Throughout this document, values are a machine-learned model's estimates of what the named functional would produce, not calculations or measurements. Some random noise has been added.

The short answer is that the estimated r2SCAN+rVV10 relaxed separation work for Re(0001)/tetragonal zirconia-type HfO2(101) with 6.7e14 atoms/cm² of F between film and substrate (remark: this method failed a lab check: a work of adhesion's change between two substrates) is about 1.7 J/m².
Property: interfacial work of separation; system: the La(001)-on-GaN(11-20) (wurtzite structure) interface carrying C at an areal density of 1.8 nm^-2 (remark: this method failed its lab check); estimated r2SCAN+rVV10 value: about 3.0 J/m².
Estimated r2SCAN+rVV10 | Cu(111) in contact with TiN(001) (rock salt structure) across an interface containing 2.8 atoms of B per square nanometre (remark: this method has passed no lab check, and failed one on pairs that react) | relaxed work of separation (impurity left on the energetically preferred surface) | 2.6 J/m²
Q: What is the estimated r2SCAN relaxed adhesion energy (work per area to split the interface, minimized over which surface keeps the impurity) for Ta(110) on HfO2(001) (tetragonal zirconia structure) with 0.80 ML of F between them (remark: not checked against measurements)? A: 0.7 J/m².
For the In(101)-on-β-gallia-type Al2O3(100) interface carrying 7.7e14 Cl atoms per square centimetre (remark: not checked against measurements), the relaxed work of separation expected from estimated r2SCAN is 0.28 J/m2.
Result for Sn(100) in contact with ZrO2(110) (polar orthorhombic hafnia structure) across an interface containing 8.1 atoms of S per square nanometre (remark: this method failed a lab check: a work of adhesion's change between two substrates), estimated r2SCAN+rVV10 level, relaxed work of separation: 1.1 J/m2.
The short answer is that the estimated r2SCAN relaxed work of separation (impurity left on the energetically preferred surface) for Ir(111) in contact with HfO2(101) (tetragonal zirconia structure) across an interface containing 6.7e14 N atoms per square centimetre (remark: not checked against measurements) is about 0.6 J/m2.
With the estimated r2SCAN functional, the relaxed work of adhesion for orthorhombic perovskite-type CaZrO3(001) covered first with an amount of Cl equivalent to 1/4 ML and then with TiAl(101) (remark: not checked against measurements) works out to 0.1 J/m2.
Result for Pd(111)/tetragonal zirconia-type ZrO2(101) with 11.0 S atoms per square nanometre between film and substrate (remark: not checked against measurements), estimated r2SCAN level, relaxed separation work: about 0.1 J/m2.
The value we adopt for the estimated r2SCAN+rVV10 work of separation after relaxation of the Sn(100)/LiNbO3(11-20) (lithium niobate structure) boundary decorated with H impurities at 6.5e14 cm⁻² (remark: this method failed a lab check: a work of adhesion's change between two substrates) is about 0.2 J/m2.
Note on an overlayer of Rh(001) on quartz-type SiO2(0001) with 5.8 atoms of H per square nanometre at the buried interface (remark: not checked against measurements): impurity-modified work of separation with estimated r2SCAN is about 0.20 J/m2.
Q: What is the estimated r2SCAN+rVV10 impurity-modified work of separation for ζ-Fe2N-type W2C(111) covered first with C at 0.62 monolayer coverage and then with RuAl(110) (remark: this method has passed no lab check, and failed one on pairs that react)? A: 3.8 J/m².
